Estimates, from a fitted model

For each compound: ML-estimated static permittivity; ML-estimated indentation hardness [GPa]
B3Ba4O10Sm, 12, 4.98
Nd4.96Eu0.04As2O10Cl, 15, 5.01
GeMoO4, 17, 13.9
V2NdRbO7, 11, 3.95
NiSnO6H6, 9, 2.32
SrSiHF7, 5.7, 2.18
Ca3Ta2O8, 19, 6.7
LaN5Ti3, 55, 13.2
Ca4YB3O9.3Se0.7, 10, 6.0
SnMgNd2O6, 18, 8.4
PbTi0.16Hf0.84O3, 110, 5.8
LaAl0.75Fe0.25O3, 25, 9.9
SrW0.82Mo0.18O4, 9, 3.63
Mg4B6O13, 6.5, 11.6
EuTiTaS6, 36, 2.47
SnScHoO4, 22, 6.8